Machine-learning estimates, not calculations

Compound & Symmetry & System & Theory & Remark & (5-/4-) CTL above the VBM [eV] \\
\hline
HfO2 & Pca21 & Cd on Hf's site next to Nb on Hf's site & surrogate hybrid DFT (HSE06) & shallow levels aren't counted & 5.98 \\